Estimates for ideal, clean interfaces

Formula  Functional  Remark  Work of separation [J/m²]
Ge4As2Te7(0001) [R-3m]/CaCrO4(100) [I4_1/amd] interface  estimated r2SCAN+rVV10  -  0.34
ZrTe3(001) [P2_1/m]/BaTiO3(110) [P4mm] interface  estimated r2SCAN+rVV10  this method failed a lab check: work of separation  0.46